Calculated results with some random noise added

[approximate DFT-HSE06] HfO2 (space group P21/c), Ru migration by the interstitial mechanism, monoclinic, charge +1, unpaired electrons: 1: migration barrier (within the (1 0 0) plane) = 3.2 eV